Every entry in this file is a machine-learned estimate of what the listed functional would return, not a calculated or measured result. Some random noise has been added.

What does surrogate HSE06 give for the neutral binding energy (referenced to the two isolated neutral defects, positive if pairing is favoured) of As on the F sublattice in the first coordination shell of an empty F lattice site in CaF2? 3.2 eV.
Surrogate HSE06 pair binding energy (energy of the isolated neutral defects minus that of the neutral pair) for GaSb containing a vacancy on the Ga sublattice and the W interstitial as nearest neighbours: 2.6 eV.
Entry for Ba at a site normally held by Si as a nearest neighbour of a vacancy on the Hf sublattice in HfSiO4: surrogate HSE06 binding energy (neutral pair relative to its separate neutral parts, positive if bound) = 4.73 eV.
Going by surrogate HSE06, the neutral complex binding energy for substitutional Fe on the Cu site paired with an interstitial Cr atom at nearest-neighbour distance in cuprite Cu2O should be 2.36 eV.
Based on surrogate HSE06, the binding energy (cost of moving the two defects far apart, all species neutral) for the nearest-neighbour pair of the Na_Hf substitutional defect and a vacancy on the O sublattice in HfO2 (P21/c) is estimated at 7.38 eV.
For Fe at a site normally held by Mg adjacent to the Fe_i defect in rock-salt MgO, the pair binding energy (neutral charge states, negative if unbound) expected from surrogate HSE06 is 2.46 eV.
The surrogate HSE06 data give the neutral-pair binding energy for a defect pair in θ-Al2O3 with a single Sb atom replacing O next to the Co-on-Al substitution as about 0.9 eV.
For one W atom in an interstitial position and Zn occupying one Ga site in adjacent positions in the GaN lattice, the pair binding energy (energy of the isolated neutral defects minus that of the neutral pair) at the surrogate HSE06 level of theory is 4.1 eV.
For a system consisting of a complex of substitutional Se on the Mo site and a single Al adatom at nearest-neighbour separation in monolayer MoTe2, the surrogate HSE06 association energy (energy released on pairing, with all species neutral) is 2.0 eV.
